Values estimated by a neural network for materials that may not exist (not calculations):

- In0.125Al0.8125Ga0.0625N/In0.125Al0.125Ga0.75N heterojunction on In0.1875Ga0.8125N(0001): ML-HSE06+SOC (remark: this method failed a lab check) hole barrier from the first layer into the second -0.3 eV
- GaAs/In0.0625Ga0.9375As0.75P0.25 heterojunction on In0.3125Ga0.6875As(001): ML-HSE06+SOC (remark: this method failed a lab check) hole barrier from the first layer into the second 0.1 eV
- InAs/Zn0.75Mg0.25S0.375Se0.5625Te0.0625 heterojunction on InP(001): ML-HSE06+SOC (remark: this method failed a lab check) hole barrier from the first layer into the second 1.0 eV
- In0.3125Al0.6875As/InP heterojunction on In0.625Al0.375P(001): ML-HSE06+SOC (remark: this method failed a lab check) hole barrier from the first layer into the second 0.1 eV
- AlAs/InP heterojunction on Ge(110): ML-HSE06+SOC (remark: this method failed a lab check) hole barrier from the first layer into the second -0.3 eV
- In0.75Ga0.25As/Hg0.375Cd0.375Mg0.25S0.625Se0.375 heterojunction on GaP(001): ML-HSE06+SOC (remark: this method failed a lab check) hole barrier from the first layer into the second 1.2 eV
- Zn0.1875Cd0.8125Se/In0.625Al0.375As on GaAs(110): ML-HSE06+SOC (remark: this method failed a lab check) hole barrier from the first layer into the second -0.7 eV
- In0.75Al0.25P/In0.3125Al0.6875As0.5P0.5 heterojunction on In0.25Al0.75As(001): ML-HSE06+SOC (remark: this method failed a lab check) hole barrier from the first layer into the second -0.1 eV
- AlSb/AlP0.375Sb0.625 heterojunction on GaSb(001): ML-HSE06+SOC (remark: this method failed a lab check) hole barrier from the first layer into the second 0.1 eV
- MgSe0.0625Te0.9375/Hg0.375Cd0.625S0.25Te0.75 on ZnTe(110): ML-HSE06+SOC (remark: this method failed a lab check) hole barrier from the first layer into the second -0.7 eV
- InAs0.375P0.625/AlAs0.25Sb0.75 heterojunction on GaSb(110): ML-HSE06+SOC (remark: this method failed a lab check) hole barrier from the first layer into the second -0.3 eV
- GaAs0.75Sb0.25/GaAs heterojunction on GaAs(001): ML-HSE06+SOC (remark: this method failed a lab check) hole barrier from the first layer into the second 0.4 eV